| formula | theory | remark | Young's modulus [GPa] |
|---|---|---|---|
| amorphous Si53Ti26Ta21 oxide | ML-r²SCAN+rVV10 | a learned potential made the glass | 71 |